# A fitted model's guesses for materials that may not exist (not first-principles results)

With ML-r2SCAN, we obtain for monoclinic Na4CaSi2Se6(11-1) surface [C2] a valence band maximum below the vacuum level of 4.9 eV.

With ML-r2SCAN, we obtain for cubic copper(II) metasilicate(211) surface [Pm-3m] a valence band maximum below the vacuum level of 6.8 eV.

Calculations on tetragonal In2SnSe(110) surface [I-42d] with ML-r2SCAN yield a valence band maximum below the vacuum level of 4.7 eV.

With ML-r2SCAN, we obtain for monoclinic tricalcium disilicate(100) surface [P2_1/c] a valence band maximum below the vacuum level of 5.6 eV.

Calculations on tetragonal La2Bi4O8Te(001) surface [P4/mmm] with ML-r2SCAN+rVV10 yield a valence band maximum below the vacuum level of 5.2 eV.

With ML-r2SCAN+rVV10, we obtain for monoclinic K2Sn2Hg3Ge3S14(11-1) surface [P2_1] a valence band maximum below the vacuum level of 5.7 eV.

With ML-r2SCAN, we obtain for monoclinic Cs2LuYSi2S8(010) surface [P2_1] a valence band maximum below the vacuum level of 5.0 eV.

With ML-r2SCAN, we obtain for trigonal GaCuSnB2S6(10-17) surface [P31m] a valence band maximum below the vacuum level of 5.4 eV.

With ML-r2SCAN, we obtain for the (010) surface of Mg3Sc2GeTe4 [Cm] a valence band maximum below the vacuum level of 4.7 eV.

Calculations on the (130) surface of KZnBiSe3 [Cmcm] with ML-r2SCAN yield a valence band maximum below the vacuum level of 5.0 eV.

Calculations on cubic LiBeAs(110) surface [F-43m] with ML-r2SCAN+rVV10 yield a valence band maximum below the vacuum level of 4.1 eV.

Calculations on monoclinic Ba3Zn2S5O13(311) surface [C2/m] with ML-r2SCAN yield a valence band maximum below the vacuum level of 5.5 eV.